Machine-learning estimates, not calculations

GeSb2Te4 (0001) (R-3m) covered by AgInSe2 (101) (I-42d) was studied in ML-r2SCAN+rVV10, where its work of separation equals 0.3 J/m².
YAg (110) (Pm-3m) covered by PdCoO2 (0001) (R-3m) was studied in ML-r2SCAN+rVV10, where its work of separation equals 5.1 J/m².
Pm-3m LaZn(111) on Fm-3m KF(100) was studied in ML-r2SCAN+rVV10 (remark: this method failed a lab check: work of separation), where its work of separation equals 0.4 J/m².
MoO3 (100) (Pnma) covered by DyH2 (111) (Fm-3m) was studied in ML-r2SCAN+rVV10 (remark: this method failed a lab check: work of separation), where its work of separation equals 2.4 J/m².
DyH2 (111) (Fm-3m) covered by YB6 (111) (Pm-3m) was studied in ML-r2SCAN+rVV10, where its work of separation equals 1.7 J/m².
Within ML-r2SCAN+rVV10, CrSBr (001) (Pmmn) covered by Ta2O5 (100) (C2/c) is found to have a work of separation of 0.3 J/m².
Co3O4 (100) (Fd-3m) covered by MnAs (10-10) (P63/mmc) was studied in ML-r2SCAN+rVV10 (remark: this method failed a lab check: work of separation), where its work of separation equals 2.4 J/m².
Cu (100) (Fm-3m) covered by LaNi2 (100) (Fd-3m) was studied in ML-r2SCAN+rVV10, where its work of separation equals 3.3 J/m².
P21/m ZrTe3(10-1) on Pm-3m ThTe(110) was studied in ML-r2SCAN+rVV10, where its work of separation equals 1.6 J/m².
Within ML-r2SCAN+rVV10, R-3m KLaTe2(0001) on P42/mnm TiO2(100) is found to have a work of separation of 0.3 J/m².
TmTl (111) (Pm-3m) covered by MoP (10-10) (P-6m2) was studied in ML-r2SCAN+rVV10, where its work of separation equals 2.6 J/m².
CaSnO3 (010) (Pnma) covered by SrRuO3 (010) (Pnma) was studied in ML-r2SCAN+rVV10 (remark: this method failed a lab check: work of separation), where its work of separation equals 3 J/m².